Estimates, from a fitted model

For each compound: ML-estimated band gap [eV]; ML-estimated formation enthalpy [eV/atom]; ML-estimated bulk modulus [GPa]; ML-estimated atomic volume [Å³]
As₃Ba₂LiS₅Se₂ is 2.04 -1.0 28 26
Er₀.₂Tm₀.₈NbO₄ is 4.73 -3.4 170 12.1
LiS₃V is 1.04 -1.0 32 18.4
Ag₂S₀.₉₇Se₀.₀₃ (#14) is 1.05 -0.11 60 19.1
Sr₀.₀₆Pb₀.₉₄O is 2.39 -1.2 28 19.6
I0.9Sb0.1 is 1.24 -0.13 9 44
Rb₀.₂Tl₃.₈Sn₅Bi₈Se₂₄ (#12) is 0.62 -0.39 33 28
Li₀.₅Zn₀.₄Ge₁.₆Ga₀.₅N₃ is 3.39 -0.50 150 11.5
KGa₀.₅Fe₀.₅O₂ is 3.08 -2.0 68 15.7
CI2 is 2.55 0.46 12 32
BrEu₃O₁₁Se₂ is 2.77 -2.1 76 15.0
TlTe8Cr5 is 0.18 -0.39 44 26
In₂Fe₀.₉₉Mn₀.₀₁S₄ (#227) is 1.46 -0.68 68 22
GeIn₂PbSe₆ is 1.64 -0.51 31 27
Ce₀.₆₆Sm₀.₃₄O₁.₉ is 3.16 -3.8 180 13.6
Ho2TeO6 is 4.22 -2.9 160 13.0